Estimates, from a fitted model

Columns: ML-estimated polycrystalline bulk modulus [GPa]; ML-estimated fusion temperature [K]; ML-estimated Debye temperature θ_D [K]; ML-estimated average volume per atom [Å³]
TmTeBr3O11: 34.9 713 248 15.62
CaRuS3: 91 1384 340 18.31
ClAgC2N2: 15.5 409 168 17.36
TlWCr0.99Gd0.01O6: 144 1478 344 12.30
PtTe2Cl: 47.8 977 180 25.2
ordered Ba0.75Sr0.25F2: 59 1552 299 18.77
NH4Sb4O6I: 27.4 719 212 15.40
Pd2.22Mn1.08Si0.665B0.035: 150 1447 289 14.44
Ba3S4O11: 45.3 1123 270 15.93
CeNi2Rh2N: 176 1505 321 13.82
rhombohedral MgGeS3 (R-3, No. 148): 61 1137 359 19.76
SrPr2Al2O7: 165 2035 570 11.83
Tb5S7: 89 2075 292 21.6
Er3Tl3CoI9Cl5: 16.6 760 115 35.8
Sn0.01B2H8Pb0.99: 15.7 433 225 11.24
Cd6GeP2Cl8: 33.5 808 197 25.2
Tm2Ni12As7: 155 1474 345 13.61
AgS2: 59 857 238 19.64
Gd0.25Yb0.75Pd3Si0.35: 144 1616 230 16.52
YCo0.2Ni1.8B2C: 190 1979 514 10.93
Lu2GeO5: 108 2177 368 13.45
Ca2Tl2B10GeO20: 65 1130 439 11.69
Fm-3m GeAlCo2: 187 1577 459 11.76
CrMnH2SO6: 65 1020 430 10.64